A fitted model's guesses for materials that may not exist (not simulated directly)

AlAs0.75Sb0.25–In0.25Al0.75As0.125P0.875 heterointerface (substrate: GaAs(001)) by ML-HSE06 + SOC (remark: this method failed a lab check) → E_v(AlAs0.75Sb0.25) - E_v(In0.25Al0.75As0.125P0.875) 0.74 eV
NiSi2(110) (Fm-3m)/CsHgF3(100) (Pm-3m) by ML-r2SCAN+rVV10 with HSE06 band edges (remark: this method failed a lab check) → n-type SBH 0.21 eV
tetragonal BaSrLaNbO6 (I4/mmm, No. 139), antisite lanthanum on the barium sublattice (La_Ba), in the growth regime where the defect forms most readily by ML-r2SCAN+rVV10 with HSE06 band edges (remark: further charges may be stable) → defect formation energy E^f for a mid-gap Fermi level -1.08 eV
tetragonal HfAl6 (P4/nbm, No. 125) by ML-r²SCAN → rigidity modulus 48.3 GPa
tetragonal NiCdIn4 (I4/mcm, No. 140) by ML-r²SCAN → estimated band gap 0.00 eV
ZrF4 (P21/c), Al on Zr's site, in the growth that favours it most by ML-r2SCAN with HSE06 band edges (remark: further charges may be stable) → defect formation energy E^f for a mid-gap Fermi level 1.40 eV
AuCu3 in contact with AlN(000-1) by ML-r2SCAN with HSE06 band edges (remark: this method failed a lab check) → n-type SBH 3.85 eV
orthorhombic Cs2MoOCl5 (Cmcm, No. 63) by ML-r2SCAN+U → rigidity modulus 7.1 GPa